Machine-learning estimates, not calculations

Task: estimate the ML-estimated DFT-HSE06 result for W substituting for Hf next to Si substituting for O in baddeleyite-type hafnium oxide.
Answer: association energy (energy cost of separating the pair) for (Si_O-W_Hf)^{+2} formed from Si_O^{+1} + W_Hf^{+1} 1.64 eV

Q: What does estimated DFT-r2SCAN give for As hopping between interstitial positions in ZnO (zinc oxide) (P63mc) (wurtzite, q=+1)?
A: The migration barrier is 1.02 eV.

Q: What does estimated DFT-HSE06 give for Na in an interstitial position next to a Si vacancy in diamond cubic silicon (Fd-3m)?
A: The association energy (energy cost of separating the pair) for (v_Si-Na_i)^{-1} formed from v_Si^{-2} + Na_i^{+1} is 1.32 eV.

Task: estimate the ML-DFT-HSE06 result for Be on Ga's site next to Ta on Ga's site in zinc-blende GaP (F-43m) (remark: shallow levels aren't counted).
Answer: (+1/0) donor level above the valence band 1.12 eV